Compound, Symmetry, Functional, d ln μ/d ln V of the magnetic moment μ
Cu₂CrO₆, #2, ML-r2SCAN+rVV10, -0.1
Be₄Fe₂₁B₇Sb₂P, #225, ML-r2SCAN meta-GGA, 1.2
Hf₃Ir₂Si₃, #123, ML-r2SCAN meta-GGA, 2.0
Ti₄Ir₃, #2, ML-r2SCAN meta-GGA, 2.5